Ba3Nb4O12 [No. 204] by ML-r²SCAN → sunlight absorbed by an opaque piece 61.0 %
Ba3YAl8 [No. 160] by ML-r²SCAN → sunlight absorbed by an opaque piece 36.7 %
CaCu2SiAl [No. 44] by ML-r²SCAN → sunlight absorbed by an opaque piece 42.1 %
Y2Ni2Ti2P3 [I-4m2] by ML-r²SCAN → sunlight absorbed by an opaque piece 51.4 %
ScHf2S4 [C2/m] by ML-r2SCAN+rVV10 → sunlight absorbed by an opaque piece 57.0 %
Ti8InCoCu3 [No. 156] by ML-r²SCAN → sunlight absorbed by an opaque piece 42.2 %
HfScMn2 [No. 123] by ML-r²SCAN → sunlight absorbed by an opaque piece 44.2 %
NbFe4 [No. 87] by ML-r²SCAN → sunlight absorbed by an opaque piece 41.1 %
Mg12Ga2Ag2NO [P4/nbm] by ML-r²SCAN → sunlight absorbed by an opaque piece 33.0 %
BaAuGaAl [No. 38] by ML-r²SCAN → sunlight absorbed by an opaque piece 45.7 %
La3Zn2Sn [No. 123] by ML-r²SCAN → sunlight absorbed by an opaque piece 39.9 %
Ca2IrSi3 [No. 191] by ML-r²SCAN → sunlight absorbed by an opaque piece 51.9 %
GaPdAuBi2 [No. 11] by ML-r2SCAN+rVV10 → sunlight absorbed by an opaque piece 29.3 %
La5Al [No. 12] by ML-r²SCAN → sunlight absorbed by an opaque piece 29.6 %
TlGaAs [No. 63] by ML-r²SCAN → sunlight absorbed by an opaque piece 53.4 %
Ba2YPt2 [No. 71] by ML-r²SCAN → sunlight absorbed by an opaque piece 49.0 %
SrZn7Al5 [No. 44] by ML-r²SCAN → sunlight absorbed by an opaque piece 21.6 %
Mg2Ni8GeRh3 [No. 136] by ML-r²SCAN → sunlight absorbed by an opaque piece 33.5 %
VFe3Ir9PdPt4 [No. 38] by ML-r²SCAN → sunlight absorbed by an opaque piece 28.3 %
Mg12Ni2Ge6RuAu3 [P-1] by ML-r²SCAN → sunlight absorbed by an opaque piece 41.5 %
ordered Ti0.25Hf0.25Zr0.5 [No. 160] by ML-r²SCAN → sunlight absorbed by an opaque piece 37.9 %
La2Mn5Ga9 [No. 139] by ML-r²SCAN → sunlight absorbed by an opaque piece 42.4 %
ordered BaAu2Sn0.5Ge1.5 [No. 115] by ML-r²SCAN → sunlight absorbed by an opaque piece 40.4 %
LiNi5Pd3 [No. 139] by ML-r²SCAN → sunlight absorbed by an opaque piece 27.8 %